Predictions of a model fitted to DFT for real and hypothetical materials

We ran ML-HSE06+SOC on In<sub>0.0625</sub>Al<sub>0.0625</sub>Ga<sub>0.875</sub>P/In<sub>0.5625</sub>Al<sub>0.25</sub>Ga<sub>0.1875</sub>As<sub>0.0625</sub>P<sub>0.9375</sub> on a (001) GaAs substrate (remark: this method failed a lab check) and found that its conduction-band edge of In<sub>0.5625</sub>Al<sub>0.25</sub>Ga<sub>0.1875</sub>As<sub>0.0625</sub>P<sub>0.9375</sub> above that of In<sub>0.0625</sub>Al<sub>0.0625</sub>Ga<sub>0.875</sub>P is 0.18 eV.
When Ti8InGe2N6 in I4/mmm is calculated with ML-r2SCAN, the predicted E<sub>gap</sub> is 0.00 eV.
When the Pnma GeS(001)/Fm-3m MgO(100) interface is calculated with ML-r2SCAN+rVV10 with HSE06 band edges, the valence-band edge of GeS above that of MgO is 1.38 eV.
We ran an ML model of a learned potential on a-Ti<sub>0.66</sub>Si<sub>0.28</sub>Sc<sub>0.06</sub>O<sub>x</sub> and found that its volumetric mass density is 3.56 g cm⁻³.